Neural-network predictions for possibly hypothetical materials (not simulated directly):

| formula | symmetry | system | method | remark | result |
|---|---|---|---|---|---|
| Ru6Ag5Sb | P6/mmm | - | ML-r²SCAN | - | formation enthalpy 0.22 eV atom⁻¹ |
| hexagonal W | P63/mmc | dilute-limit Sc incorporation | ML-r²SCAN | - | solution energy relative to the elemental solute 0.63 eV |
| Ge–ZnMgS (Zn fraction 0.125) heterointerface grown on GaAs(001) | - | - | ML-HSE06 + SOC | this method failed a lab check | CBO (second layer relative to the first layer) 0.44 eV |
| Ga2O3(0001) (corundum structure)/Tl(0001) interface | - | - | ML-r2SCAN+rVV10 with HSE06 band edges | - | n-type barrier height 1.37 eV |
| TiN(100)/ML TiS3 | - | - | ML-r2SCAN+rVV10 with HSE06 band edges | this method failed a lab check | n-type barrier height 0.08 eV |
| monoclinic Au1 S4 Sr1 Ta1 | P21/m | - | ML-HSE06 | - | estimated E_gap 2.47 eV |
| triclinic Hf1 O4 Se1 Y2 | P-1 | - | ML-HSE06 | - | estimated E_gap 3.31 eV |
| trirutile-type NiSb2O6 | - | - | ML-HSE06 | - | estimated E_gap 2.76 eV |